ML estimates for possibly hypothetical materials

1. amorphous 91La2O3·9Al2O3: ML-r²SCAN+rVV10 (remark: a learned potential made the glass) mass density ρm 6.04 g cm⁻³
2. amorphous 43.4Al2O3·45TiO2·11.6La2O3: ML-r²SCAN+rVV10 (remark: a learned potential made the glass) mass density ρm 4.02 g cm⁻³
3. amorphous Zr71Si29 alloy: ML-r2SCAN (remark: a learned potential made the glass) mass density ρm 5.93 g cm⁻³
4. a-Ga17Te32Se51: ML-r²SCAN+rVV10 (remark: a learned potential made the glass) mass density ρm 5.01 g cm⁻³